Estimates, from a fitted model

# ML-estimated enthalpy of formation [eV per atom]; ML-estimated average atomic volume [Å³]; ML-estimated hardness [GPa]; ML-estimated Debye characteristic temperature [K]
CaCoTiS4F: -1.7, 18.44, 2.79, 330
AgLaF4: -3.3, 15.35, 1.91, 280
Rb4Na2YbEr2Cl15: -2.5, 29.5, 1.05, 190
Y2Pb: -0.62, 28.8, 2.22, 230
Ru3In: 0.11, 15.16, 3.97, 280
RhBr3: -0.59, 25.5, 1.71, 160
Cu3O: -0.35, 12.55, 2.92, 290
Sr4EuSi2Cl18: -2.3, 27.1, 1.21, 220
KAgS: -0.79, 24.4, 0.53, 220
TbGdCoO4: -3.1, 12.72, 7.4, 400
Zn2Mn: -0.09, 14.52, 2.62, 340
NiTeH6O7: -1.1, 8.51, 2.02, 440
SrNb10AlMo4: -0.05, 18.27, 6.4, 310
Ta4P3: -0.8, 16.11, 11.9, 360
FeNb3Se9: -0.79, 21.3, 3.03, 230
Na3MnNb3Cr2O13: -2.6, 11.39, 8.0, 540
Zn2Re3S8: -0.67, 18.46, 4.87, 300
V1.66Ag1.34: 0.14, 15.41, 2.13, 320
RhOCl: -0.9, 16.10, 5.6, 260
Mn3Sb2: -0.16, 19.58, 1.65, 230
MnW (No. 225): 0.06, 13.68, 7.5, 370
Co2SbV: -0.22, 13.53, 6.7, 340
La3TlBr10: -2.1, 32.2, 0.77, 150
In3Fe2B4O13: -2.2, 10.08, 8.6, 550